Properties predicted by machine learning for materials that may not exist (not calculations).

When monoclinic BaTaF7 (space group P21/c, #14) (for T = 300 K) is calculated with ML-DFT (r2SCAN), the isotope-pure lattice thermal conductivity (LTC) is 0.76 W m-1 K-1.
When BaZr2C3 (space group P-3m1) is calculated with ML-DFT (PBEsol), the heat of formation is -0.27 eV per atom.
When amorphous Ti53Al24Zr23 oxide is calculated with ML-r²SCAN+rVV10 (remark: a learned potential made the glass), the formation energy E_f is -3.37 eV per atom.
We ran ML-DFT (r2SCAN) on orthorhombic NCoGaAl (space group Pmmm, #47) and found that its heat of formation is -0.42 eV per atom.
We ran ML-DFT (r2SCAN) on amorphous Sr49P29Zr22 oxide (remark: a learned potential made the glass) and found that its static dielectric constant ε0 is 11.7.
We ran ML-DFT (r2SCAN) on monoclinic Cs2CdP2O7 (space group C2/c, #15) (for T = 300 K) and found that its isotope-pure lattice thermal conductivity (LTC) is 0.97 W m-1 K-1.
We ran ML-DFT (r2SCAN) on orthorhombic disodium tetrafluoroberyllate (space group Pnma, #62) (for T = 300 K) and found that its isotope-pure lattice thermal conductivity (LTC) is 2.47 W m-1 K-1.
When a platinum-on-gallium substitution (Pt(Ga)) in monoclinic CuGaTeS (space group Cc, #9) is calculated with ML-r²SCAN with HSE06 band edges (remark: further charges may be stable), the charge-state transition level (0/-1) referenced to the VBM is 0.64 eV.
When the hexagonal Ti2Nb(21-30) surface (space group P63/mmc, #194) is calculated with ML-DFT (r2SCAN), the work function is 4.00 eV.
We ran ML-DFT (r2SCAN) on amorphous Zr0.64Ta0.17Al0.15Ge0.04OxNy (N/(N+O) = 0.11) (remark: a learned potential made the glass) and found that its static dielectric constant ε0 is 21.5.
When the tetragonal Fe3Pt7(102) surface (space group P4/mmm, #123) is calculated with ML-DFT (PBEsol), the γ_surf is 2.26 J/m².
We ran ML-r²SCAN+rVV10 with HSE06 band edges on the NaF(001)–Zn(0001) interface and found that its n-type SBH is 3.72 eV.
When orthorhombic Sc3V2N5 (space group Cmc21, #36) is calculated with ML-DFT (r2SCAN), the shear modulus is 154 GPa.
We ran ML-DFT (r2SCAN) on orthorhombic Au2RuS5 (space group Pmmm, #47) and found that its heat of formation is -0.18 eV per atom.
We ran ML-DD-RSH-CAM on N on S's site in PtS2 (space group R-3m) (remark: further charges may be stable) and found that its charge-state transition level (0/-1) referenced to the VBM is 1.52 eV.
When 4H-SiC covered by amorphous Ga0.6In0.4O1.29N0.14 is calculated with ML-r²SCAN with hybrid band edges (remark: a learned potential made the glass; this method failed a lab check), the conduction-band offset ΔEc (insulator relative to the semiconductor) is -1.85 eV.
We ran ML-DFT (r2SCAN) on amorphous Zn0.48La0.36In0.16O1.26 (remark: a learned potential made the glass) and found that its static dielectric constant ε0 is 18.6.
When orthorhombic SnNiP2O7 (space group Cmcm, #63) is calculated with ML-r²SCAN+U, the predicted bandgap energy is 3.50 eV.
We ran ML-DFT (r2SCAN) on amorphous As55Se45 (remark: a learned potential made the glass) and found that its static dielectric constant ε0 is 11.9.
When a missing rubidium atom (v(Rb)) in orthorhombic RbHo2Cu3S5 (space group Cmcm, #63) is calculated with ML-r²SCAN with HSE06 band edges (remark: further charges may be stable; 4f levels left out), the charge-state transition level (0/-1) referenced to the VBM is 0.06 eV.
When monolayer BiOI on Ag(100) is calculated with ML-r²SCAN+rVV10 with HSE06 band edges (remark: this method failed a lab check), the n-type SBH is -0.57 eV.
We ran ML-hybrid DFT (HSE06) on amorphous Si96Mg4 oxide (remark: a learned potential made the glass) and found that its predicted Eg including tail states is 6.13 eV.
We ran ML-hybrid DFT (HSE06) on copper on the beryllium site (Cu(Be)) in tetragonal BeAl2Cu2Si3Se10 (space group I-42m, #121) (remark: further charges may be stable) and found that its charge-state transition level (0/-1) referenced to the VBM is 0.54 eV.
When the orthorhombic OsInGa2(100) surface (space group Pmn21, #31) is calculated with an ML model of the study of adsorption in HSE06 (starting from r²SCAN's structures), the DFT-HSE06 adsorption energy of atomic nitrogen is 0.05 eV.
When the (201) surface of SnSe (space group Pnma) (from the bulk band edges) is calculated with ML-hybrid DFT (HSE06), the E_vac − E_VBM is 4.93 eV.
When cubic Mg2MnCuAg2Pd2 (space group Fm-3m, #225) is calculated with ML-r²SCAN, from the Fermi surface, the mean plasma energy ħω_p is 6.83 eV.
We ran an ML model of a dielectric-dependent hybrid+SOC on the K0.5Na0.5NbO3/BaSnO3 heterojunction, pseudomorphic on LaSc0.25In0.75O3(001) (remark: this method failed a lab check) and found that its valence band lineup (first layer measured from the second layer) is 0.65 eV.
We ran ML-r²SCAN+D3 on amorphous Sb12Se72Si16 (remark: a learned potential made the glass) and found that its energy of formation is -0.23 eV per atom.
When the monoclinic MoSn(AsS4)2(100) surface (space group P21/m, #11) (from the bulk band edges) is calculated with ML-hybrid DFT (HSE06), the E_vac − E_VBM is 6.10 eV.
We ran ML-DFT (r2SCAN) on amorphous Si0.76Al0.24OxNy (N/(N+O) = 0.38) (remark: a learned potential made the glass) and found that its energy of formation is -2.15 eV per atom.
We ran ML-r²SCAN+rVV10 on the monoclinic Sc4SnBiTe2(001) surface (space group P2/m, #10) and found that its work function is 4.22 eV.
When a film of CoAl on BeTe(001) is calculated with ML-DFT (r2SCAN), the interfacial energy per unit area (γ_int) is 1.40 J/m².